Values estimated by a neural network (not first-principles results)

[ML-r²SCAN+rVV10] Ca3 Ge4 H2 O10 S2 in Pcca, (211) surface plane: IP = 5.47 eV
[ML-HSE06 + spin-orbit coupling] In0.1875Al0.125Ga0.6875As0.875Sb0.125/Al0.625Ga0.375As0.8125P0.1875, (110) orientation, at the in-plane lattice constant of Ge (remark: this method failed a lab check): conduction band offset of the second layer with respect to the first layer = 0.24 eV
[ML-GGA-PBEsol] C1 Cu1 Sc3 in Cmcm: electrical resistivity at 300 K = 104 uOhm cm
[ML-r²SCAN with hybrid band edges] amorphous Ta0.7In0.3O2.2 on InGaP2 (remark: a learned potential made the glass; this method failed a lab check): conduction band discontinuity (barrier for electrons) = 1.09 eV
[ML-r²SCAN+U and HSE06] In1 O6 Sb1 Sn1 in P4_2nm: high-frequency dielectric constant = 3.95
[ML-r²SCAN+rVV10] Fm-3m thorium mononitride (100) grown on P6_3/mcm pentatitanium trisilicide (10-10) (remark: this method failed a lab check): work of separation = 2.84 J m⁻²
[an ML model of the study of adsorption in HSE06 (starting from r²SCAN+rVV10's structures)] La1 Ni2 Si1 in R-3m, (0001) surface plane: HSE06 adsorption energy of S = -3.37 eV
[ML-r²SCAN+rVV10] monolayer PtSe2 on Al(100): ideal work of separation (unrelaxed) = 0.62 J m⁻²